Surrogate-model predictions

According to surrogate HSE06, Cl at a site normally held by C paired with Zn occupying one C site at nearest-neighbour distance in 4H-SiC (P63mc) (remark: shallow levels aren't counted) has a 0/-1 thermodynamic level (from VBM) of 2.74 eV.